Task: estimate the ML-r²SCAN result for the (010) surface of Ca4Y4Ta3IrSe8S4 [P-1] (from the bulk band edges).
Answer: ionization energy 3.36 eV

Task: estimate the ML-r2SCAN and r2SCAN+rVV10 result for C14H12N4O3 [P-1].
Answer: static permittivity 4.26